Estimates, from a fitted model

For each compound: ML-estimated coefficient of thermal conductivity [W m⁻¹ K⁻¹]; ML-estimated incompressibility [gigapascals]; ML-estimated Debye temperature θ_D [K]; ML-estimated energy of formation [eV/atom]
CrSiS3 = 2.78 40 337 -0.86
Zr2Ba2Cr3O3F15 = 1.39 65 355 -3.54
LiY0.99Er0.01F4 = 5.6 80 429 -4.06
BaH4SeO6 = 1.12 31 270 -1.48
GdCl3O9 = 2.00 34 267 -0.77
KLaSe4 = 1.12 33 205 -1.40
Mg0.88Sb0.12 = 38.4 38 311 -0.15
KPb2Br5 = 0.394 16 124 -1.23
Co0.3CuSn1.7S4 = 1.15 65 282 -0.50
Ho3Cd2BiPd = 11.9 71 205 -0.71
RbNdF4 = 2.26 53 285 -3.96
HfTaO = 21.1 220 365 -1.85
Zn0.95Be0.05Se = 7.4 66 280 -0.86
InAs0.81Sb0.19 = 7.7 57 236 -0.25
La6Ti2Cd3Ni4O20 = 2.03 150 413 -2.73
Mg5Nb3O12Cl = 2.47 120 545 -2.96
Al2CrSb3 = 5.9 60 267 -0.21
CuBiSeCl2 = 0.82 41 192 -0.69
Cs2W6S6 = 2.83 41 189 -0.80
LiY0.89Lu0.11F4 = 4.85 80 417 -4.06
YCu3Ni2O7 = 2.88 140 407 -1.52
SrY2Se2S2 = 1.99 62 276 -2.35
S2Cl2O13 = 2.02 13 227 -0.48
KSbGe = 1.96 29 218 -0.34